Surrogate-model predictions

crystal & symmetry & system & functional & remark & result \\
\hline
bixbyite Y2O3 & - & Ni_i interstitial beside iron at an yttrium site & ML-HSE06 & - & energy released by the reaction Fe_Y(0) + Ni_i(+1) → Fe_Y–Ni_i(+1) 0.77 eV \\
CaF2 & Fm-3m & Al at a site normally held by Ca immediately neighbouring N on the F sublattice & ML-predicted HSE06 & shallow levels aren't counted & ε(+1/0) above the valence band maximum 3.11 eV \\